These calculated values have been blurred a little, so none is exact

Crystal  Space group  Case  Method  Remark  Charge-state transition level (4+/0) under the CBM [eV]
monoclinic ZrO2  P21/c  Al on Zr's site next to Cl on O's site  approximate HSE  the host may rearrange around Al_Zr–Cl_O(+4)  4.68